Surrogate-model predictions

[surrogate r2SCAN+rVV10] Ca(001) bonded to Ti2N(111) (remark: this method has passed no lab check, and failed one on pairs that react): W_sep = 1.6 J m⁻²
[surrogate r2SCAN+rVV10] cubic Ca(110)/hexagonal Zr(10-11): W_sep = 1.7 J m⁻²
[surrogate r2SCAN+rVV10] hexagonal TiSe(10-10)/cubic ThN(100): W_sep = 1.2 J m⁻²
[surrogate r2SCAN+rVV10] rhombohedral Pt2Te3(0001)/hexagonal Zn(0001): W_sep = 0.6 J m⁻²